Approximate values from a learned model for materials that may not exist (not simulated directly)

[ML-r²SCAN and r²SCAN+rVV10] K2S3 (Cmc2_1, no. 36): static dielectric constant κ = 6.45
[ML-r²SCAN+U+rVV10, with HSE06's ε∞] MgSrBaSi2O7 (P2_1, no. 4): static dielectric constant κ = 8.3
[ML-HSE06] AgBTe2 (I-42d, no. 122): static dielectric constant κ = 10.3
[ML-r²SCAN+U and HSE06] RuCaF6 (R-3, no. 148): static dielectric constant κ = 5.18
[ML-r2SCAN] VBiSr2O6 (Cmc2_1, no. 36): static dielectric constant κ = 11.2
[ML-r²SCAN and r²SCAN+rVV10] Sr4As2O (I4mm, no. 107): static dielectric constant κ = 23.1
[ML-r²SCAN and HSE06] ZrHf2O6 (P2_1, no. 4): static dielectric constant κ = 20.4
[ML-B3LYP] Zn2SrO3 (Cc, no. 9): static dielectric constant κ = 10.9
[ML-r²SCAN and r²SCAN+rVV10] Tl2CdGeSe4 (P21): static dielectric constant κ = 20.6
[ML-r²SCAN and r²SCAN+rVV10] TaAg3S4 (Pnma, no. 62): static dielectric constant κ = 7.5
[ML-r²SCAN+U, with HSE06's ε∞] ZnMg14CaO16 (Pmmm, no. 47): static dielectric constant κ = 12.1
[ML-r2SCAN] WTiO5 (P2_12_12_1, no. 19): static dielectric constant κ = 42.9
[ML-r2SCAN] Ba6Co4Si9Te18 (P21/m): static dielectric constant κ = 18.9
[ML-r²SCAN and r²SCAN+rVV10] Ag2GeBaTe2S2 (Immm, no. 71): static dielectric constant κ = 13.9
[ML-r2SCAN] KNa2CaSc2TiSe9 (C2/m): static dielectric constant κ = 16.5
[ML-r2SCAN] In6YLaO12 (P2_12_12_1, no. 19): static dielectric constant κ = 15.7
[ML-r²SCAN+U and HSE06] CoF3 (C2, no. 5): static dielectric constant κ = 7.2
[ML-r2SCAN] PtLa2BaO5 (P4/mbm, no. 127): static dielectric constant κ = 29.3
[ML-r2SCAN] CsSrCa3Ge2Au (R-3m, no. 166): static dielectric constant κ = 20.7
[ML-r²SCAN+U+rVV10 and HSE06] Mn4RbCl9 (I4_1/a, no. 88): static dielectric constant κ = 8.1
[ML-r²SCAN, with HSE06's ε∞] NbVSnN2O10 (P21): static dielectric constant κ = 14.7
[ML-r²SCAN and r²SCAN+rVV10] Zn2TeS (I-42d, no. 122): static dielectric constant κ = 9.7
[ML-r²SCANh] HfGeO4 (I4_1/amd, no. 141): static dielectric constant κ = 12.9
[ML-r²SCAN+U and HSE06] WYRaRbO6 (F-43m, no. 216): static dielectric constant κ = 32.3